| compound | symmetry | method | electron density-of-states effective mass [m_e] |
|---|---|---|---|
| TeSe2I2Br4 | Immm | ML-r²SCAN+rVV10 | 1.12 |
| K2Cd(NH2)4 | P-1 | ML-r2SCAN | 0.46 |
| orthorhombic CsLi$_2$AgBr$_4$ | Cmcm | ML-r²SCAN+rVV10 | 0.41 |
| triclinic C$_{12}$H$_{11}$SeO$_7$ | P$\bar{1}$ | ML-r²SCAN+rVV10 | 7.2 |
| monoclinic ZnCa$_2$CdS$_4$ | C2/c | ML-r²SCAN+rVV10 | 0.37 |
| BaZnNiF6 | P42nm | ML-r²SCAN+U | 17.2 |
| orthorhombic NaCrF$_4$ | Pmna | ML-r²SCAN+U | 5.2 |
| triclinic C$_{22}$H$_{24}$CuN$_{14}$S$_6$ | P$\bar{1}$ | ML-r²SCAN+rVV10 | 10.9 |
| BaBPO5 | P3121 | ML-r2SCAN | 0.50 |
| trigonal K$_3$AgMo$_2$O$_8$ | P$\bar{3}$m1 | ML-r2SCAN | 10.7 |
| Na3SrB5O10 | P-1 | ML-r2SCAN | 0.57 |
| monoclinic AuRbNpS$_3$ | P2$_1$/m | ML-r2SCAN | 7.3 |
| CsRbK2OCl2 | I4mm | ML-r²SCAN+rVV10 | 0.44 |
| monoclinic Li$_{22}$MgSb$_5$H$_{22}$O$_2$F$_7$ | Pc | ML-r²SCAN+rVV10 | 1.64 |
| cubic Cs$_{15}$Hf$_2$S$_7$Br$_9$Cl$_{42}$ | Fm$\bar{3}$m | ML-r²SCAN+rVV10 | 3.9 |
| monoclinic SrTeSe$_3$ | P2$_1$/m | ML-r²SCAN+rVV10 | 0.60 |